Machine-learning estimates, not calculations

α-Al2O3 (space group R-3c), Li substituting for Al paired with a missing Al atom / ML-HSE06 / binding energy for Li_Al(-2) + v_Al(-3) → Li_Al–v_Al(-5) -1.96 eV
wurtzite ZnO (space group P63mc), 1NN complex of Ca at a site normally held by Zn with N on the O sublattice / ML-estimated HSE06 / energy lowering upon pairing, Ca_Zn(0) + N_O(-1) → Ca_Zn–N_O(-1) -0.28 eV